Calculated results with some random noise added

At the approximate HSE06 level, Zr on Si's site next to interstitial F in alpha-quartz SiO2 (remark: Zr_Si–F_i(+1) can rearrange into a lower defect; Zr_Si–F_i can rearrange into a lower defect; the host may rearrange around Zr_Si–F_i(+1)) shows a transition level above valence band (+1/0) of 0.94 eV. At the approximate HSE06 level, Mg at a Zr site in monoclinic ZrO2 (remark: the host may rearrange around Mg_Zr(+2); the host may rearrange around Mg_Zr(+1)) shows a +2/+1 charge-state transition energy above the VBM of 0.67 eV. At the approximate HSE06 level, a nearest-neighbor pair of an oxygen interstitial and carbon on the silicon site in beta-Si3N4 (remark: C_Si–O_i(-4) can rearrange into a lower defect; some electrons of C_Si–O_i(-4) may be the host's own; C_Si–O_i(-4) may not be converged; C_Si–O_i can rearrange into a lower defect) shows a -2/-4 thermodynamic level (from VBM) of 5.28 eV. According to approximate HSE06, O on C's site next to a vacancy of Si in 4H-SiC has a -1/-2 charge-state transition energy above the VBM of 2.89 eV. According to approximate HSE06, a complex of F replacing an O atom and a W atom occupying a Hf site in Hf0.5Zr0.5O2 in hafnia's polar orthorhombic form, with Hf and Zr in alternate (001) planes has a ε(0/-1) − E_V of 4.9 eV. According to approximate HSE06, fluorine in place of one oxygen atom paired with a fluorine atom occupying an oxygen site in HfSiO4 (I41/amd) (remark: F_O–F_O(0) has rearranged away from the named sites; the host may rearrange around F_O–F_O(0); the host may rearrange around F_O–F_O(-2)) has a ε(0/-2) above the valence band maximum of 5.74 eV. According to approximate HSE06, the P_C-V_C complex in cubic diamond (C) has a ε(+1/0) − E_V of -0.19 eV. According to approximate HSE06, a complex of oxygen in place of one nitrogen atom and zirconium replacing an aluminum atom in wurtzite AlN (P63mc) has a ε(+2/+1) − E_V of 3.89 eV. At the approximate HSE06 level, N on O's site next to Ta on Hf's site in HfO2 (Pca21) (remark: some electrons of N_O–Ta_Hf(-3) may be the host's own; some electrons of N_O–Ta_Hf(-4) may be the host's own) shows a -3/-4 ionization level above the VBM of 5.73 eV. According to approximate HSE06, Al on Zn's site in zinc-blende ZnTe (remark: at or just beyond a band edge in HSE06) has a position of the +1/-1 level above the VBM of 2.32 eV. At the approximate HSE06 level, a nearest-neighbor pair of a N interstitial and substitutional In on the Ga sublattice in wurtzite GaN (remark: In_Ga–N_i(-1) is lower with its parts further apart) shows a thermodynamic charge transition level (0/-1) from the valence band of 2.39 eV. According to approximate HSE06, Li on Ga's site next to a vacancy of O in beta-Ga2O3 (C2/m) has a thermodynamic charge transition level (+2/+1) from the valence band of 0.86 eV. At the approximate HSE06 level, the Al_Ge substitutional defect with the Al_Ge substitutional defect as its nearest neighbour in alpha-quartz GeO2 (P3121) shows a -1/-2 level, VBM-referenced of 2.84 eV. At the approximate HSE06 level, a nearest-neighbor pair of a Te_As substitution and Si at an Al site in B3 AlAs shows a ε(+2/0) − E_V of 1.06 eV. At the approximate HSE06 level, the O monovacancy as a nearest neighbour of substitutional Zn on the Al site in α-Al2O3 shows a location of ε(+1/0) above the valence band edge of 3.73 eV. At the approximate HSE06 level, the Si_Zn-V_Zn complex in wurtzite ZnO shows a transition level above valence band (+1/0) of 0.59 eV.